Estimates, from a fitted model

# ML-estimated energy of formation [eV/atom]; ML-estimated average atomic volume [Å³ per atom]
U₉V₆Co₂O₁₉ -2.8, 12.92
USiN₄ -1.1, 12.37
ThPd5 -0.62, 17.37
GdThScS₅ -2.3, 21.7
ThSn2O6 (C2/m) -2.7, 13.64
Y₂.₉₇Th₀.₀₃Fe₅O₁₂ -2.6, 11.87
Sr2PaNb2F19 -3.7, 14.83
NpBrO₅ -1.6, 16.70
Sr2MgNp3Al9Pt2 -0.58, 21.2
UB3 -0.55, 10.88
YTh₂Cu₂Hg₂ -0.37, 23.3
Th₆Li₃Ga -0.17, 27.4
SrPuO₃ (strontium plutonate) -3.4, 15.48
CsLi₆U₃O₁₁ -2.9, 13.35
InPa₃I₂Br₁₂ -1.5, 35.0
Th₅Ge₃ -0.77, 26.9
Th₆AlSb₉ -1.0, 28.8
UAg₂ 0.06, 20.7
Nd₃Mg₂Pa₃Cl₄O₂₈ -2.3, 14.44
U₄Pb₃ -0.15, 27.4
USn₆ -0.21, 25.8
USeS5 -0.80, 24.6
U5Re24 -0.06, 16.78
Co₃Pu -0.17, 14.01